# Surrogate-model predictions for materials that may not exist (not calculations)

| formula | method | remark | n-type barrier height [eV] |
|---|---|---|---|
| tin monosulfide monolayer on an iron(110) electrode | ML-r2SCAN+rVV10 with HSE06 band edges | this method failed a lab check | 0.95 |
| hafnium diselenide monolayer on an indium(001) electrode | ML-r2SCAN+rVV10 with HSE06 band edges | this method failed a lab check | 0.21 |